Surrogate-model predictions

Formula & Functional & Remark & W$_{sep}$ [J/m²] \\
\hline
tetragonal MnGa(001) grown on monoclinic ZrSe$_{3}$(001) & ML-estimated r2SCAN+rVV10 & this method failed a lab check: work of separation & 1.83 \\
Fm-3m Ca(111) on Pbcn W2C(010) & ML-estimated r2SCAN+rVV10 & - & 3.01 \\